Estimates for ideal, clean interfaces

| compound | method | remark | W_sep [J m-2] |
|---|---|---|---|
| orthorhombic YGe(010)/cubic LaNi2(110) | ML-r²SCAN+rVV10 | - | 2.46 |
| cubic FeNi3(110)/rutile RuO2(100) | ML-r²SCAN+rVV10 | - | 3.15 |
| hcp Lu(0001)/cubic Rb2TeCl6(111) | ML-r²SCAN+rVV10 | this method failed a lab check: work of separation | 2.97 |
| hexagonal Nb2GaC(0001)/cubic Fe(110) | ML-r²SCAN+rVV10 | - | 4.91 |
| P4/mmm CoPt(001) on I-42d AgGaS2(110) | ML-r²SCAN+rVV10 | this method failed a lab check: work of separation | 2.53 |
| hexagonal CuScO2(10-10)/hexagonal ScAl3C3(0001) | ML-r²SCAN+rVV10 | - | 1.54 |
| hexagonal LaCu2(10-10)/C49 ZrSi2(001) | ML-r²SCAN+rVV10 | - | 3.2 |
| hexagonal YGa2(10-11)/fcc Al(110) | ML-r²SCAN+rVV10 | - | 1.87 |
| pyrite-type CuS2(110)/tetragonal MnGa(001) | ML-r²SCAN+rVV10 | - | 3.52 |
| hexagonal Hf(10-10)/orthorhombic Ag2GeS3(100) | ML-r²SCAN+rVV10 | this method failed a lab check: work of separation | 2.94 |
| rhombohedral RbHoSe2(0001)/zircon-type CaCrO4(100) | ML-r²SCAN+rVV10 | - | 0.33 |
| I4/mmm MoSi2(110) on C2/m Ni3Sn4(001) | ML-r²SCAN+rVV10 | - | 2.67 |
| orthorhombic KCuO2(010)/tetragonal KrF2(112) | ML-r²SCAN+rVV10 | - | 0.69 |
| Ta(110) on Ga-ended Ti2GaC(0001) (211 MAX structure) | ML-r²SCAN+rVV10 | this method has passed no lab check, and failed one on pairs that react | 4.26 |
| cubic Y2Ti2O7(100)/tetragonal HfO2(001) | ML-r²SCAN+rVV10 | - | 2.08 |
| P4/mmm TiAlN2(001) [rock salt (100)] on Cmcm NiB(010) | ML-r²SCAN+rVV10 | - | 3.62 |